# Output of a DFT surrogate for materials that may not exist

We ran ML-r2SCAN with spin–orbit coupling on K5BiW4O16 [I4132] and found that its spin-splitting energy ΔE (VB) is 0.00 meV.

We ran ML-r2SCAN with spin–orbit coupling on SbPO4 (antimony phosphate) [P4/nmm, no. 129] and found that its spin-splitting energy ΔE (VB) is 0.00 meV.

We ran ML-DFT (r2SCAN) on TiMnGaC [P63mc] and found that its interband part of Im ε(ω) at a photon energy of 1.5 eV is 24.1.

We ran ML-HSE06 with spin–orbit coupling on the interface of InAlSb (In fraction 0.625) with InAs0.4375P0.375Sb0.1875 (substrate: InSb(001)) and found that its predicted Eg(In0.625Al0.375Sb) is 0.494 eV.

We ran ML-r2SCAN+rVV10 on orthorhombic Ba2PdF6(100) covered by fcc Au(111) and found that its interface dipole Δ is 0.37 eV.

When the Ge(P) defect in LaCaP2 [P-62m, no. 189] (in the growth that favours it most) is calculated with ML-r2SCAN+rVV10 with HSE06 band edges (remark: further charges may be stable), the formation energy in the -1 charge state with the Fermi level at the valence band maximum is 1.64 eV.

We ran ML-DFT (r2SCAN) on BaCu10Al2 [Fmmm, no. 69] and found that its lowest of the three principal unscreened plasma energies is 4.06 eV.

When Hf12InZn3 [P4/mmm, no. 123] is calculated with ML-DFT (r2SCAN), the ħω_p (max) is 3.15 eV.

When Ir(001) on ZrN(001) (rock salt structure) is calculated with ML-r2SCAN+rVV10, the interface spacing is 2.28 Å.

When Ca2La2Ni3Pd2 [P4/mmm, no. 123] is calculated with ML-DFT (r2SCAN), the stiffness coefficient c33 is 85 GPa.

We ran ML-DFT (r2SCAN) on LiMgBrO3 [P-3m1, no. 164] and found that its hole polaron binding energy is 289 meV.

We ran ML-r2SCAN with spin–orbit coupling on CdBiBr4 [P-1, no. 2] and found that its spin-splitting energy ΔE (VB) is 0.00 meV.